# Predictions of a model fitted to DFT for possibly hypothetical materials (not first-principles results)

amorphous germanium-arsenic-tellurium (27 at.% Ge, 46 at.% As and 27 at.% Te) | ML-r2SCAN meta-GGA (remark: a learned potential made the glass) | low-frequency dielectric constant: 20.4